Rough figures, taken from calculations and perturbed at random.

For the charge-state transition level (2−/4−) under the CBM for F on O's site next to interstitial N in monoclinic HfO2 (P21/c) (remark: F_O–N_i(-2) can rearrange into a lower defect; F_O–N_i can rearrange into a lower defect; at or just beyond a band edge in HSE06), the approximate hybrid DFT (HSE06) value is about -0.31 eV.
The approximate hybrid DFT (HSE06) data give the charge-state transition level (0/2−) under the CBM for the Va_{O}-Va_{O} associate in zircon-type ZrSiO4 as about 0.44 eV.
The value we adopt for the approximate hybrid DFT (HSE06) charge-state transition level (0/−) under the CBM of the S_{O}-S_{O} associate in α-quartz silicon dioxide (P3221, #154) (remark: at or just beyond a band edge in HSE06) is -0.3 eV.
For the Ga_{Sb}-Be_{Ga} associate in zinc-blende gallium(III) antimonide (F-43m, #216), the charge-state transition level (−/3−) under the CBM at the approximate hybrid DFT (HSE06) level of theory is about -0.45 eV.
Question: For the Va_{Ge}-As_{Ge} associate in rutile germanium oxide (remark: As_Ge–v_Ge can rearrange into a lower defect), what is the charge-state transition level (2−/3−) under the CBM in approximate hybrid DFT (HSE06)? Answer: 1.93 eV.
